Estimated by a model fitted to DFT

Task: estimate the estimated HSE06 result for an extra, interstitial potassium atom next to a N_i interstitial in α-Al2O3 (remark: shallow levels aren't counted).
Answer: +2/+1 transition level relative to the CBM (downward) 5.72 eV

Task: estimate the ML-DFT-HSE06 result for Zr on the Hf site neighboring an interstitial vanadium atom in m-hafnium oxide (remark: shallow levels aren't counted).
Answer: E$_c$ − ε(-/2-) 0.24 eV